Machine-learning estimates, not calculations

We ran ML-estimated HSE06 on C on the O site paired with substitutional Li on the In sublattice in bixbyite In2O3 and found that its binding energy (attraction positive) for C_O(+6) + Li_In(-2) → C_O–Li_In(+4) is 5.24 eV.
When the Zr_Si-H_i pair in beta-Si3N4 (P63/m) is calculated with estimated HSE06, the binding energy associated with Zr_Si(0) + H_i(+1) → Zr_Si–H_i(+1) is 0.31 eV.
When an extra O atom between lattice sites with S substituting for O as its nearest neighbour in hexagonal La2O3 is calculated with ML-HSE06 (remark: shallow levels aren't counted), the transition level for +6/+4 relative to the VBM is 0.86 eV.
We ran ML-predicted r2SCAN on the interstitial Ge atom in the +2 charge state in AlAs (zinc-blende) and found that its kinetic barrier to long-range diffusion is 1.41 eV.
When N on O's site next to Nb on Si's site in sinoite (Si2N2O) is calculated with estimated HSE06 (remark: shallow levels aren't counted), the transition level for 0/-1 relative to the VBM is 4.61 eV.
When an Ag_Al substitution next to a Co_i interstitial in corundum (Al2O3) is calculated with surrogate HSE06 (remark: shallow levels aren't counted), the transition level above valence band (0/-1) is 4.32 eV.
When a complex of the oxygen vacancy and a hafnium atom at an interstitial site in monoclinic HfO2 (P21/c) is calculated with ML-predicted HSE06, the binding energy (positive if they attract) (v_O(-1) + Hf_i(-1) → v_O–Hf_i(-2)) is 2.33 eV.
We ran ML-predicted HSE06 on mobile interstitial Pd in charge state +2 in YF3 (Pnma) (orthorhombic) and found that its migration barrier is 1.84 eV.
When Ag on the Ga sublattice in the first coordination shell of S substituting for N in wurtzite GaN (P63mc) is calculated with estimated HSE06, the binding energy in the neutral charge state is 3.26 eV.
We ran ML-r2SCAN on the Pd interstitial in charge state +1 in ZrO2 (P42/nmc) (tetragonal) and found that its activation energy for migration is 1.73 eV.
We ran ML-HSE06 on In occupying one Zr site in the first coordination shell of Zn at a site normally held by Hf in HfZrO4 (Pc) (an ordered alloy) (remark: shallow levels aren't counted) and found that its transition level above valence band (+1/0) is 0.57 eV.
We ran ML-estimated HSE06 on the 1NN complex of S at a site normally held by O with one Sc atom in place of a host Si atom in α-quartz SiO2 (remark: shallow levels aren't counted) and found that its thermodynamic +1/0 level above the valence band is 2.19 eV.
When vacancy-mediated Zr_B (V_B partner) in the -2 charge state in BAs (F-43m) (zinc-blende) is calculated with estimated HSE06, the long-range migration barrier is 3.92 eV.
When Ca-site Hf with an adjacent Ca vacancy carrying total charge 0 in fluorite CaF2 is calculated with ML-estimated r2SCAN, the long-range migration barrier is 2.86 eV.
When interstitial Br atoms, q = -1 in SnO2 (rutile) is calculated with estimated r2SCAN, the rate-limiting migration barrier is 0.32 eV.
We ran surrogate HSE06 on a complex of Ga in place of one Ge atom and a Pd atom occupying a Ge site in germanium (remark: shallow levels aren't counted) and found that its position of the 0/-1 level above the VBM is 0.33 eV.
When Ta_i(+2) in InGaZnO4 (P2/m) (ordered crystalline) is calculated with surrogate r2SCAN, the hopping barrier for long-range diffusion is 1.05 eV.
We ran ML-predicted HSE06 on the nearest-neighbour configuration of La substituting for Mg and interstitial Li in rock-salt MgO and found that its binding energy at E_F = the conduction band's bottom is 0.15 eV.
When gallium replacing a carbon atom next to a tin atom occupying a silicon site in 4H-SiC is calculated with ML-predicted HSE06, the binding energy for E_F pinned at mid-gap is -0.25 eV.
We ran estimated HSE06 on silicon replacing a gallium atom beside an In_Ga substitution in zinc-blende GaP (F-43m) and found that its binding energy (positive if they attract) (between neutral defects) is 0.05 eV.
We ran ML-HSE06 on migration of interstitial Mn in YOF (R-3m) (rhombohedral, charge 0) and found that its energy barrier for diffusion (excluding formation) is 1.71 eV.
When the P_S-Si_S pair in 2H-WS2 is calculated with ML-estimated HSE06 (remark: shallow levels aren't counted), the -1/-2 level, VBM-referenced is 1.33 eV.
We ran ML-HSE06 on P at a C site paired with a Cu_i interstitial in diamond and found that its pair binding energy (P_C(+1) + Cu_i(-1) → P_C–Cu_i(0)) is 2.01 eV.
We ran ML-predicted HSE06 on the Cu_i-Li_i complex in rhombohedral LaAlO3 (R-3c) (remark: shallow levels aren't counted) and found that its +3/+2 thermodynamic level below the CBM is 3.27 eV.
We ran ML-estimated HSE06 on Au on Si's site next to Au on Si's site in diamond cubic Si (Fd-3m) (remark: shallow levels aren't counted) and found that its ε(0/-1) above the valence band maximum is 0.67 eV.
We ran surrogate HSE06 on a nearest-neighbor pair of O in place of one N atom and a Mn_B substitution in c-BN and found that its binding energy (positive if they attract) (Mn_B(0) + O_N(+1) → Mn_B–O_N(+1)) is 0.98 eV.
When W on interstitial sites in charge state +2 in SrTiO3 (tetragonal) is calculated with surrogate r2SCAN, the migration barrier is 1.85 eV.
We ran ML-estimated HSE06 on a nearest-neighbor pair of In on the Zn site and Hf at a Zn site in wurtzite ZnO (P63mc) and found that its neutral-state association energy is -0.87 eV.
We ran ML-predicted HSE06 on a complex of an Al_Zn substitution and an I_Te substitution in ZnTe (F-43m) (remark: shallow levels aren't counted) and found that its position of the +2/0 level above the VBM is 2.05 eV.
When interstitially diffusing W [0] in ZnS (F-43m) (zinc-blende) is calculated with surrogate HSE06, the diffusion barrier is 1.25 eV.
When S on Ru moving with a neighbouring V_Ru in hcp Ru is calculated with ML-estimated r2SCAN, the rate-limiting migration barrier is 1.72 eV.
We ran surrogate HSE06 on Cd migration by the vacancy mechanism in Y2O3 (Ia-3) (bixbyite, on Y's site, paired with a vacancy of Y, charge -4) and found that its activation energy for migration is 2.44 eV.